ML estimates for real and hypothetical materials:

Task: estimate the ML-HSE06 result for AgBSe2 (space group Pna21) (remark: without LO-TO splitting).
Answer: highest optical phonon frequency at Γ 633 1/cm

Task: estimate the ML-HSE06 result for monoclinic YZr3F15 (space group C2/c, No. 15).
Answer: ion-clamped dielectric constant 2.4

Task: estimate the ML-r2SCAN+rVV10 result for NdOBr(001) [P4/nmm]/BaPd(010) [Cmcm] (remark: this method failed a lab check).
Answer: work of separation (WoS) 0.4 J/m2

Task: estimate the ML-r2SCAN+rVV10 result for NaCl(100) [Fm-3m]/CaMg2N2(0001) [P-3m1] (remark: this method failed a lab check).
Answer: work of separation (WoS) 0.3 J/m2

Q: What does ML-r2SCAN+rVV10 give for the (012) orthorhombic Mg8Te3Se9S2 surface (space group P212121, No. 19)?
A: The ionisation energy is 5.4 eV.

Task: estimate the ML-r2SCAN+rVV10 result for amorphous Ag77Sr23 oxide (remark: a learned potential made the glass).
Answer: density 6.8 g/cc

Q: What does ML-HSE06 give for Se_{Ca} in orthorhombic Ca3SeS2 (space group Immm, No. 71) (remark: further charges may be stable)?
A: The transition level ε(+/0) measured from the VBM is 0.6 eV.

Q: What does ML-r²SCAN give for trigonal Y2TeO6 (space group P321, No. 150)?
A: The hole effective mass mp* is 10 m_0.

Task: estimate the ML-r2SCAN+rVV10 result for the (01-18) surface of La15Bi2Sb13As2 (space group R-3m).
Answer: surface energy σ 0.8 J/m2

Q: What does ML-HSE06+SOC give for a GaAs0.5P0.4375Sb0.0625/Si1−xGex (x = 0.4375) heterostructure on a (001) Si substrate (remark: this method failed a lab check)?
A: The valence band discontinuity ΔEv (positive if higher in the first layer) is 0.0 eV.

Q: What does ML-r²SCAN give for orthorhombic PdPt3As (space group Cmcm, No. 63)?
A: The plasma frequency ωp is 4.2 eV.

Task: estimate the ML-r2SCAN+rVV10 with HSE06 band edges result for monolayer PbI2 on Cd(0001) (remark: this method failed a lab check).
Answer: electron injection barrier -0.3 eV